compound; theory; remark; material density [g/cc]
amorphous Ti44Co49W7; ML-r2SCAN meta-GGA; a learned potential made the glass; 7.8
amorphous silicon aluminum boron oxynitride (Al/(Si+Al+B) = 0.19, B/(Si+Al+B) = 0.04, N/(N+O) = 0.42); ML-r2SCAN+rVV10; a learned potential made the glass; 2.7
a-Al₀.₂₂Sn₀.₀₄Sb₀.₃₆Se₀.₃₈; ML-r2SCAN+rVV10; a learned potential made the glass; 4.9
Co₀.₅₆Nb₀.₂₆B₀.₁₈ metallic glass; ML-r2SCAN meta-GGA; a learned potential made the glass; 8.5
amorphous Zr57B20Si12P11; ML-r2SCAN meta-GGA; a learned potential made the glass; 5.8
a-Hf₀.₄₄N₀.₅₆; ML-r2SCAN meta-GGA; a learned potential made the glass; 10.9
a-Ta₀.₄₁Ti₀.₂₆Ge₀.₁₉Si₀.₁₄O₂.₂₀₅; ML-r2SCAN+rVV10; a learned potential made the glass; 5.3
a-In₀.₁Ge₀.₁₄Sb₀.₂₃Se₀.₅₃; ML-r2SCAN+rVV10; a learned potential made the glass; 5.2
a-Si₀.₁Sb₀.₅Te₀.₃₃Se₀.₀₇; ML-r2SCAN+rVV10; a learned potential made the glass; 5.5
Zr₀.₅₇Al₀.₃₂B₀.₁₁ metallic glass; ML-r2SCAN meta-GGA; a learned potential made the glass; 5.3
a-Ge₀.₂₃Sb₀.₄₆Se₀.₃₁; ML-r2SCAN+rVV10; a learned potential made the glass; 5.5
Co₀.₇₄Fe₀.₁₄B₀.₁₂ metallic glass; ML-r2SCAN meta-GGA; a learned potential made the glass; 8.4
a-Al₀.₇₁La₀.₂₉O₁.₅; ML-r2SCAN+rVV10; a learned potential made the glass; 4.3
amorphous B79Y11Ta10; ML-r2SCAN meta-GGA; a learned potential made the glass; 6.5
amorphous Ti67Si14Zr19; ML-r2SCAN meta-GGA; a learned potential made the glass; 5.0
a-Al₀.₄₅Nb₀.₃Hf₀.₁₈Si₀.₀₇O₁.₉₂₅; ML-r2SCAN+rVV10; a learned potential made the glass; 4.9